Compound  Functional  Valence band offset E<sub>v</sub>(BaF<sub>2</sub>) − E<sub>v</sub>(BaSnO<sub>3</sub>) [eV]
film of BaF<sub>2</sub>(110) (Fm-3m) on BaSnO<sub>3</sub>(110) (Pm-3m)  ML-r2SCAN+rVV10 with HSE06 band edges  -2.44